{"formula": "NiZn/Cd2SeTe(001) interface", "xc": "ML-r²SCAN with HSE06 band edges", "remark": "this method failed a lab check", "hole barrier [eV]": 1.08}
{"formula": "Ba3HfZnHgSe7", "sg": "I-42d", "xc": "ML-r2SCAN meta-GGA", "mean sound speed [km/s]": 1.92}
{"formula": "Y4CN", "sg": "R-3m", "xc": "ML-r2SCAN meta-GGA", "plasmonic quality −ε1/ε2 at 633 nm": 0.03}
{"formula": "calcium hexaboride-type YB6(111)/Cd(0001) interface", "xc": "ML-r²SCAN+rVV10", "spacing [Å]": 2.43}
{"formula": "WSr3O6", "sg": "R-3", "case": "300 K", "xc": "ML-r2SCAN meta-GGA", "median free path (heat carriers) [nm]": 67}
{"formula": "La2ThS5", "sg": "Pnma", "xc": "ML-r²SCAN shifted to the HSE06 gap", "direct absorption at 589 nm [per μm]": 0.0}
{"formula": "AlCuP2S6", "sg": "R3", "case": "vacancy on the phosphorus sublattice (V(P)), under the most favorable growth conditions for the defect", "xc": "ML-r²SCAN+rVV10 with HSE06 band edges", "remark": "further charges may be stable", "formation energy with Fermi level at valence band top (charge +2) [eV]": 0.80}
{"formula": "RuCu2Sc3", "sg": "P4/mmm", "xc": "ML-r2SCAN meta-GGA", "Poisson ratio": 0.300}